Estimates, from a fitted model

Does anyone have the ML-estimated fundamental band gap of NdLa(SbO₄)₂ handy?
It's 4.18 electron volts.

Example 2.3. Na₀.₁Li₀.₉Ta₃Bi₄O₁₂ has an ML-estimated band-gap energy of 3.77 eV.